Values estimated by a neural network (not calculations).

compound  space group  system  theory  remark  result
MnSbO2I  P21/m, no. 11  -  ML-r2SCAN+rVV10  -  mean electron effective mass 1.17 electron masses
Gd2Ge2O7  C2/m, no. 12  -  ML-DFT-HSE06  without LO-TO splitting  highest zone-center phonon frequency 922 cm⁻¹
face-centered cubic Rh(111) on a rhombohedral RbTmS2(10-14) substrate  -  -  ML-r2SCAN+rVV10  this method failed a lab check  work of separation 1.48 J/m²
LuFe6Sn6  P6/mmm  (11-20) surface  ML-DFT-r2SCAN  -  adsorption energy of H by r2SCAN -0.63 eV
SbPSe4  P4/m, no. 83  -  ML-DFT-r2SCAN  -  electronic permittivity by r2SCAN 8.6
RbNa2BS3  C2/m, no. 12  -  ML-DFT-HSE06  -  estimated band gap 3.65 eV
Zr9Al6Ge2WC2  P4/mmm, no. 123  -  ML-DFT-r2SCAN  -  resistivity at 300 K 94 μΩ cm
Gd3YO6  Ia-3, no. 206  Gd diffusing interstitially, ion charge: 3, path: the easiest  ML-r2SCAN on a learned potential's paths  -  migration barrier 1.46 eV
Ta5B6–β-Ga2O3(010) interface  -  -  ML-r2SCAN with HSE06 band edges  this method failed a lab check  electron barrier 0.47 eV
Mg7Zn3O10  Pmmm  -  ML-DFT-r2SCAN  -  static dielectric constant 12.8
cubic CuCl(110) on a fcc Cu(111) substrate, fit 2  -  -  ML-r2SCAN+rVV10  this method failed a lab check  work of separation 1.18 J/m²
monolayer SnS on Cd(10-10)  -  -  ML-r2SCAN+rVV10  -  unrelaxed work of separation 0.52 J/m²
W  Pm-3n, no. 223  single molybdenum impurity atom  ML-DFT-r2SCAN  -  heat of solution from its element 0.04 eV
Ca2MnIr3Ge4  P-4m2, no. 115  V_Mn^0 center, μ_Mn at the Mn-rich limit  ML-DFT-r2SCAN  -  formation energy 1.07 eV
Zr8V3Zn2O9  R-3m, no. 166  -  ML-DFT-r2SCAN  -  shear modulus 99 GPa
C11H15NO5  P-1, no. 2  -  ML-r2SCAN+rVV10  -  formation energy -0.39 eV per atom